Machine-learning estimates, not calculations

## Na$_2$O(110)/SrS(100) interface
ML-predicted r2SCAN+rVV10 results
W$_{sep}$: 0.55 J m⁻²

## CaSO$_4$(001)/Ta$_2$O$_5$(100) interface
ML-predicted r2SCAN+rVV10 results
W$_{sep}$: 0.56 J m⁻²

## Pt(110)/LaRhO$_3$(001) interface
ML-predicted r2SCAN+rVV10 results
remark: this method failed a lab check: work of separation
W$_{sep}$: 2.66 J m⁻²

## Cu(111)/FeB-structured TiSi(001)
ML-predicted r2SCAN+rVV10 results
remark: this method has passed no lab check, and failed one on pairs that react
W$_{sep}$: 2.85 J m⁻²

## FeCo(110)/HfN(100) interface
ML-predicted r2SCAN+rVV10 results
W$_{sep}$: 3.1 J m⁻²

## Nb$_3$Sn(110)/Si$_3$Ge(112) [diamond structure (110)] interface
ML-predicted r2SCAN+rVV10 results
remark: this method failed a lab check: work of separation
W$_{sep}$: 4.61 J m⁻²

## Y$_2$C(10$\bar{1}$4)/DyH$_2$(110) interface
ML-predicted r2SCAN+rVV10 results
W$_{sep}$: 1.59 J m⁻²

## rhombohedral BaSnF6(01-12)/orthorhombic Ca2Si(001)
ML-predicted r2SCAN+rVV10 results
W$_{sep}$: 1.4 J m⁻²

## Fm-3m ThN(100) on P-31m Ta2N(10-10)
ML-predicted r2SCAN+rVV10 results
W$_{sep}$: 4.3 J m⁻²

## C2/m CoGe(100) on R32 Ni3Se2(10-11)
ML-predicted r2SCAN+rVV10 results
W$_{sep}$: 1.53 J m⁻²

## Rh(100)/BeO(11$\bar{2}$0) interface
ML-predicted r2SCAN+rVV10 results
remark: this method failed a lab check: work of separation
W$_{sep}$: 0.96 J m⁻²

## TaSb$_2$(20$\bar{1}$)/BaGeO$_3$(001) interface
ML-predicted r2SCAN+rVV10 results
remark: this method failed a lab check: work of separation
W$_{sep}$: 0.44 J m⁻²

## hexagonal Co(0001)/Cu$_3$Al(001) interface
ML-predicted r2SCAN+rVV10 results
W$_{sep}$: 3.77 J m⁻²

## Ag$_3$Sn(021)/Nb$_5$Te$_4$(110) interface
ML-predicted r2SCAN+rVV10 results
W$_{sep}$: 0.89 J m⁻²

## Mo$_3$Ge(111)/YPt$_3$(111) interface
ML-predicted r2SCAN+rVV10 results
W$_{sep}$: 3.71 J m⁻²

## Sr(0001)/K$_2$Se(111) interface
ML-predicted r2SCAN+rVV10 results
remark: this method failed a lab check: work of separation
W$_{sep}$: 0.24 J m⁻²